Values estimated by a neural network (not calculations):

platinum monosulfide (space group P4<sub>2</sub>/m, No. 84), Li<sub>i</sub> defect; ML-DD-RSH-CAM (remark: further charges may be stable); transition level above valence band (+1/0) 1.18 eV
Nb<sub>2</sub>Te<sub>9</sub> (space group P-1, No. 2), Te<sub>Nb</sub> defect; ML-HSE06 (remark: further charges may be stable); transition level above valence band (+1/0) 0.36 eV